Estimated by a model fitted to DFT

monoclinic ZrO2, silver in place of one zirconium atom next to silicon in place of one zirconium atom by surrogate HSE06 → binding energy associated with Ag_Zr(0) + Si_Zr(0) → Ag_Zr–Si_Zr(0) 1.06 eV
bulk 2H-MoS2, substitutional B on the Mo sublattice paired with C in place of one S atom by ML-predicted HSE06 → binding energy (positive if they attract) (between neutral defects) 1.04 eV